C3H4KN3OSe3 in P-1, (101) surface, from the bulk band edges; ML-HSE06 hybrid DFT; VBM depth below vacuum: 5.69 eV
cubic Be3Ca2K2F12 in P213, no. 198; ML-r2SCAN meta-GGA; ion-clamped dielectric constant (r²SCAN): 1.91
MgAu2F8 in P21/c, O on F's site; ML-HSE06 hybrid DFT (remark: further charges may be stable); (1+/0) donor level above the valence band: 0.45 eV
Ir3Zn in contact with a-Al2O3; ML-r2SCAN meta-GGA (remark: a learned potential made the glass; this method failed a lab check); effective work function of the metal on the dielectric: 4.54 eV
amorphous Al12Se58S12Te18; ML-r²SCAN with HSE06's shift (remark: a learned potential made the glass; this method failed a lab check); predicted band gap energy by the Tauc method: 1.02 eV
orthorhombic Pd4Mg3Y2 in Cmmm, no. 65, (100) surface; ML-r2SCAN meta-GGA; specific surface energy: 1.12 J/m^2
Zr2PtAl3 in R-3m; ML-r²SCAN, from the Fermi surface; mean intraband plasma frequency: 3.48 eV
orthorhombic PtSi(100) on top of trigonal Ba5Nb4O15(0001); ML-r²SCAN+rVV10 with HSE06 band edges (remark: this method failed a lab check); Schottky barrier to the conduction band: 0.29 eV
rhombohedral CoAg2Si3Se8 in R-3m, no. 166; ML-r2SCAN meta-GGA; ħω_p: 1.47 eV
fcc metallic silver, dilute-limit Cr incorporation; ML-r2SCAN meta-GGA; solution energy relative to the elemental solute: 0.70 eV
K3RbNa3Li9H32N16 in P212121; ML-r2SCAN meta-GGA; ε(0): 7.3
trigonal In3GaN4 in P-3, no. 147, In self-interstitial (In_i); ML-r²SCAN with HSE06 band edges (remark: further charges may be stable); (1+/0) donor level above the valence band: 1.01 eV
Ta2Ni on InAlAs2(110); ML-r2SCAN meta-GGA; areal energy density of the interface: 0.92 J/m^2
monoclinic HfGe2O6 in C2/c, no. 15, Ge-on-Hf antisite defect (GeHf); ML-r²SCAN with HSE06 band edges (remark: further charges may be stable); (1+/0) donor level above the valence band: 1.05 eV
Sc3CoSn3Ir2 in P1; ML-r2SCAN meta-GGA; ħω_p: 2.16 eV
cubic Ag2MgGe in Fm-3m, no. 225; ML-r²SCAN+rVV10; shear modulus μ: 17.1 GPa
monoclinic Mn3ZnO4 in C2/m, no. 12; ML-r²SCAN+U; shear modulus μ: 60 GPa
cubic Cu(100)/cubic AlSb(100) interface; ML-r²SCAN+rVV10 (remark: this method failed a lab check); ideal work of separation: 2.04 J/m^2
orthorhombic CoAl2Zr6Si4 in Pna21, no. 33; ML-r2SCAN meta-GGA; shear modulus μ: 88 GPa
Sr3Ir in Cmcm; ML-r2SCAN meta-GGA; shear modulus μ: 13.1 GPa
monoclinic Si39BC39As in Cm, no. 8; ML-r2SCAN meta-GGA; shear modulus μ: 204 GPa
CdP2 in P43212, O on P's site; ML-HSE06 hybrid DFT (remark: further charges may be stable); (1+/0) donor level above the valence band: 1.15 eV
cubic AgIrSc2 in Fm-3m, no. 225; ML-r2SCAN meta-GGA; ρ(300 K): 14.2 μΩ·cm
non-crystalline La–Al–Y–O (22.8 at.% La, 10.4 at.% Al, 6.8 at.% Y and 60 at.% O); an ML model of a learned potential; density: 5.26 g/cm3